Estimates, from a fitted model

# ML-estimated band gap [eV]; ML-estimated formation enthalpy per atom [eV per atom]; ML-estimated bulk modulus [GPa]; ML-estimated average volume per atom [Å^3]
Ba<sub>3</sub>Nb<sub>0.4</sub>ZnRu<sub>1.6</sub>O<sub>9</sub> | 1.54, -2.3, 122, 13.71
AlO<sub>0.05</sub>Se<sub>0.95</sub> | 2.39, -1.0, 32.4, 23.7
Ge0.2Bi0.8TeO4 | 3.52, -1.3, 57, 14.47
Cd3Fe2P4O16 | 2.60, -2.2, 97, 11.99
Al2In2Si6Ag2Se19 | 2.16, -0.64, 35.1, 25.1
HBaN | 2.40, -0.73, 36.8, 17.69
Cd<sub>0.02</sub>In<sub>0.96</sub>Te<sub>0.04</sub>As<sub>0.98</sub> | 0.54, -0.28, 58, 28.0
O<sub>12</sub>Ru<sub>2</sub>Sm<sub>5</sub> | 1.13, -3.0, 159, 13.42
MgP<sub>2</sub>Sr<sub>2</sub> | 1.89, -1.2, 47.4, 26.8
V<sub>0.9</sub>Ru<sub>0.1</sub>Sb<sub>2</sub>O<sub>5</sub> | 2.00, -1.8, 38.7, 14.88
MnMo<sub>2</sub>O<sub>6</sub> | 1.66, -2.0, 103, 12.41
BN<sub>0.93</sub>Sb<sub>0.07</sub> | 3.83, -1.1, 168, 9.10
Ca<sub>3</sub>Cr<sub>2</sub>N<sub>8</sub>Zn<sub>6</sub> | 1.71, -0.65, 129, 12.47
Fe<sub>2</sub>Se<sub>13</sub>V<sub>4</sub> | 0.48, -0.60, 37.9, 20.3
KGd<sub>0.3</sub>Tm<sub>0.7</sub>Te<sub>2</sub> | 2.27, -1.5, 29.5, 34.7
InAs0.97Sb0.03 | 0.37, -0.28, 58, 28.0
Au<sub>3</sub>S<sub>14</sub>Sn<sub>5</sub>Tl<sub>5</sub> | 1.86, -0.39, 23.4, 25.8
Ag2WSeO6 | 3.11, -1.2, 50, 13.95
W<sub>0.18</sub>Pd<sub>0.82</sub>Se<sub>2</sub> | 0.72, -0.31, 40.6, 21.6
Sm(InS2)3 | 1.11, -1.1, 71, 22.0
Ag<sub>3</sub>Te<sub>3</sub>Tm | 0.56, -0.61, 44.7, 26.6
AlBa<sub>2</sub>GeN (#11) | 0.51, -0.74, 46.2, 26.7
Ag<sub>3</sub>CsIn<sub>2</sub>Ni<sub>3</sub>Se<sub>8</sub> | 0.75, -0.49, 36.5, 24.0
BrLi<sub>6</sub>O<sub>22</sub>S<sub>6</sub>Ta<sub>3</sub> | 4.13, -2.1, 35.2, 14.10
Pr0.9Fe0.1CrO3 | 2.55, -3.1, 189, 11.50
BLiSe<sub>2</sub> | 3.42, -0.70, 52, 18.18
I<sub>6</sub>K<sub>2</sub>Pd | 1.11, -0.8, 14.4, 38.0
BiLiSe<sub>2</sub> | 0.21, -0.73, 40.4, 24.1
GaNdSe<sub>3</sub> | 1.71, -1.5, 60, 24.9
Ca<sub>5</sub>O<sub>2.4</sub>Ge<sub>0.6</sub> | 1.20, -2.1, 63, 20.9
AgDySe<sub>2</sub> | 1.76, -1.4, 56, 24.8
MgMnO<sub>6</sub>Sm<sub>2</sub> | 2.42, -3.2, 164, 11.31